Properties predicted by machine learning for materials that may not exist

With an ML model of a dielectric-dependent hybrid+SOC, we obtain for the Sr<sub>0.5</sub>Ca<sub>0.5</sub>Zr<sub>0.5</sub>Ti<sub>0.5</sub>O<sub>3</sub>/La<sub>0.5</sub>Bi<sub>0.5</sub>InO<sub>3</sub> heterojunction, (001) orientation, at the in-plane lattice constant of Ba<sub>0.5</sub>Sr<sub>0.5</sub>Zr<sub>0.75</sub>Sn<sub>0.25</sub>O<sub>3</sub> (remark: this method failed a lab check) a conduction-band edge of the second layer above that of the first layer of 0.38 eV.
Calculations on Ti<sub>2</sub>CO<sub>2</sub> (Pmn2<sub>1</sub>, No. 31) with ML-r2SCAN+rVV10 yield a predicted E<sub>g</sub> of 0.00 eV.
With ML-DFT (r2SCAN), we obtain for the InP(110)/PdGa interface an interface energy of 0.86 J m-2.
With an ML model of a dielectric-dependent hybrid+SOC, we obtain for Sr0.5Pb0.5TiO3/Sr0.5Pb0.5ZrO3 on LaScO3(001) (remark: this method failed a lab check) a valence-band edge of the first layer above that of the second layer of 0.01 eV.
With ML-DFT (r2SCAN), we obtain for BaSiS<sub>7</sub>F<sub>62</sub> (C2/c, No. 15) a hole effective mass m<sub>h</sub>* of 45 m0.
Calculations on NbC (0001) (P6<sub>3</sub>/mmc, No. 194) with ML-DFT (r2SCAN) yield a work function Φ of 4.49 eV.
With ML-HSE06+SOC, we obtain for Hg0.375Zn0.0625Cd0.5625Se/Hg0.0625Zn0.9375Te on ZnTe(001) (remark: this method failed a lab check) a conduction-band edge of the second layer above that of the first layer of 1.58 eV.
With ML-DFT (r2SCAN), we obtain for one aluminum and one iridium atom with their lattice sites swapped in IrAl<sub>2</sub> (Fm-3m, No. 225) (charge: 0) a formation energy of a close antisite pair of 2.65 eV.
With ML-r2SCAN+rVV10, we obtain for Ag<sub>2</sub>BiTe<sub>3</sub> (Cmcm, No. 63) a predicted E<sub>g</sub> of 0.00 eV.
Calculations on Ba<sub>2</sub>Mg<sub>4</sub>PdF<sub>14</sub> (P2<sub>1</sub>2<sub>1</sub>2<sub>1</sub>, No. 19) with ML-DFT (r2SCAN) yield an isotopically pure average lattice thermal conductivity at 300 K (r2SCAN, BTE) of 1.32 W/mK.
Calculations on CsY<sub>2</sub>Al<sub>4</sub>CuSe<sub>10</sub> (Cmcm, No. 63) with ML-r2SCAN and PBEsol+U yield a high-frequency dielectric constant ε<sub>∞</sub> of 5.60.
With ML-DFT (r2SCAN), we obtain for a neutral N vacancy in ZnRe2Ga4SnN8 (P-4) (N-rich) a formation enthalpy of 1.31 eV.